At the ML-r2SCAN level, amorphous Si54Ta26La20 oxide (remark: a learned potential made the glass) shows an estimated band gap including tail states of 4.09 eV.

According to ML-r2SCAN+D3, amorphous Ge86Ga8As6 (remark: a learned potential made the glass) has an estimated bandgap without tail states of 1.37 eV.

According to ML-HSE06, amorphous Si65Ta25V10 oxide (remark: a learned potential made the glass) has an estimated band gap including tail states of 4.98 eV.

At the ML-r2SCAN+D3 level, amorphous Se88As12 (remark: a learned potential made the glass) shows an estimated bandgap without tail states of 1.62 eV.

According to ML-HSE06, amorphous SiO2-Sc2O3 (molar ratio 72.6:27.4) (remark: a learned potential made the glass) has an estimated band gap including tail states of 5.58 eV.

According to ML-r2SCAN+D3, amorphous Ge13Ga10As9Se33Te35 (remark: a learned potential made the glass) has an estimated bandgap without tail states of 1.22 eV.

According to ML-r2SCAN, amorphous Si0.88Ta0.12O1.12N0.63 (remark: a learned potential made the glass) has an estimated band gap including tail states of 2.41 eV.

At the ML-r2SCAN level, amorphous Ta2O5-La2O3-SiO2 (molar ratio 30.5:25.8:43.8) (remark: a learned potential made the glass) shows an estimated band gap including tail states of 4.07 eV.